Estimated by a model fitted to DFT

When RuAl(110)/CdF₂(110) is calculated with ML-estimated r2SCAN+rVV10 (remark: this method failed a lab check: a work of adhesion's change between two substrates), the work of interfacial separation per unit area is 1.57 J m-2.
We ran ML-estimated r2SCAN+rVV10 on I4/m Ta4N5(001) on Fm-3m ScN(100) (remark: this method failed a lab check: work of separation) and found that its interface separation energy is 2.15 J m-2.
When cubic CoGa(110) covered by orthorhombic Cu₃Al(100) is calculated with ML-estimated r2SCAN+rVV10, the interface separation energy is 3.36 J m-2.
We ran ML-estimated r2SCAN+rVV10 on C2/m Nb2Se(100) on Pm-3m Pd3Sn(110) and found that its interface separation energy is 2.4 J m-2.
We ran ML-estimated r2SCAN+rVV10 on tetragonal PbTiO₃(100) covered by hexagonal MoC(112̄0) (remark: this method failed a lab check: work of separation) and found that its interface separation energy is 2.18 J m-2.
We ran ML-estimated r2SCAN+rVV10 on orthorhombic HfSi(110) covered by hexagonal TiB₂(0001) and found that its interface separation energy is 3.89 J m-2.
We ran ML-estimated r2SCAN+rVV10 on Ni(111)/Si-terminated Ti₃SiC₂(0001) (remark: this method has passed no lab check, and failed one on pairs that react) and found that its work of interfacial separation per unit area is 4.8 J m-2.
We ran ML-estimated r2SCAN+rVV10 on InSe(0001) (P6₃/mmc) covered by cubic HfW₂(111) (remark: this method failed a lab check: work of separation) and found that its interface separation energy is 2.32 J m-2.
When tetragonal Mo₃B₂(100) covered by tetragonal Hf₅Te₄(110) is calculated with ML-estimated r2SCAN+rVV10, the interface separation energy is 2.47 J m-2.
When tetragonal NbP(103) covered by tetragonal Hf₃Si₂(110) is calculated with ML-estimated r2SCAN+rVV10, the interface separation energy is 3.88 J m-2.
We ran ML-estimated r2SCAN+rVV10 on La(111)/Li₂SiO₃(100) (remark: this method failed a lab check: a work of adhesion's change between two substrates) and found that its work of interfacial separation per unit area is 0.69 J m-2.
When hexagonal Lu(0001) covered by cubic VIr₃(111) is calculated with ML-estimated r2SCAN+rVV10, the interface separation energy is 4.58 J m-2.
When cubic InTe(100) covered by cubic Co₂FeAl(110) is calculated with ML-estimated r2SCAN+rVV10, the interface separation energy is 1.56 J m-2.
We ran ML-estimated r2SCAN+rVV10 on tetragonal Rb₂CaH₄(001) covered by cubic Rh(110) (remark: this method failed a lab check: work of separation) and found that its interface separation energy is 1.07 J m-2.
We ran ML-estimated r2SCAN+rVV10 on rhombohedral ScAlCO(101̄1) covered by orthorhombic SrSn(010) (remark: this method failed a lab check: work of separation) and found that its interface separation energy is 1.21 J m-2.
When tetragonal Sr₂ZnN₂(001) covered by cubic TiRu(100) is calculated with ML-estimated r2SCAN+rVV10 (remark: this method failed a lab check: work of separation), the interface separation energy is 2.02 J m-2.
We ran ML-estimated r2SCAN+rVV10 on P6/mmm SrPd5(11-21) on Pnma YAlO3(110) (remark: this method failed a lab check: work of separation) and found that its interface separation energy is 1.32 J m-2.
When tetragonal Cr₅B₃(001) covered by orthorhombic YGe₃(010) is calculated with ML-estimated r2SCAN+rVV10, the interface separation energy is 5.28 J m-2.
When Sn(100)/W₅Si₃(101) is calculated with ML-estimated r2SCAN+rVV10 (remark: this method has passed no lab check, and failed one on pairs that react), the work of interfacial separation per unit area is 2.12 J m-2.
When F-43m NiMnSb(110) on I4/mmm Pt2Si(100) is calculated with ML-estimated r2SCAN+rVV10, the interface separation energy is 2.49 J m-2.
When rhombohedral InF₃(011̄2) covered by monoclinic NbTe₂(201̄) is calculated with ML-estimated r2SCAN+rVV10 (remark: this method failed a lab check: work of separation), the interface separation energy is 0.21 J m-2.
When cubic BaO(100) covered by hexagonal Hf₅Al₃N(101̄0) is calculated with ML-estimated r2SCAN+rVV10 (remark: this method failed a lab check: work of separation), the interface separation energy is 1.27 J m-2.
When CuZn(110)/diamond-type C(001) is calculated with ML-estimated r2SCAN+rVV10 (remark: this method failed its lab check), the work of interfacial separation per unit area is 2.87 J m-2.
We ran ML-estimated r2SCAN+rVV10 on cubic KBr(100) covered by monoclinic GdNbO₄(110) and found that its interface separation energy is 0.6 J m-2.